Y substituting for Ba in PtBaF6 in R-3m (at the allowed chemical potentials that minimize its formation energy) was studied in ML-r2SCAN with HSE06 band edges (remark: further charges may be stable), where its formation energy with Fermi level in mid gap equals 1.89 eV.

A Lu interstitial in GaLu2YSbP5O21 in P-1 (at the allowed chemical potentials that minimize its formation energy) was studied in ML-r2SCAN with HSE06 band edges (remark: further charges may be stable), where its formation energy with Fermi level in mid gap equals 4.19 eV.